Estimated by a model fitted to DFT

At the ML-predicted r2SCAN+rVV10 level, P-3m1 Ta<sub>2</sub>C(10-10) deposited on P6<sub>3</sub>/mmc C(0001) shows a work of separation of 1.9 J m-2.
According to ML-predicted r2SCAN+rVV10, I4<sub>1</sub>/amd ZrSiO<sub>4</sub>(110) deposited on R-3m SrZrN<sub>2</sub>(10-14) has a work of separation of 1 J m-2.
According to ML-predicted r2SCAN+rVV10, P42/nmc ZrO2(101) on P-3m1 Ge2Sb2Te5(0001) has a work of separation of 0.4 J m-2.
At the ML-predicted r2SCAN+rVV10 level, I4/mmm In(101) deposited on Pm-3n V<sub>3</sub>Sb(111) shows a work of separation of 2.7 J m-2.